Within ML-r²SCAN, Sc2Pd4GaSn (space group R-3m, #166) is found to have a formation energy per atom of -0.87 eV atom⁻¹.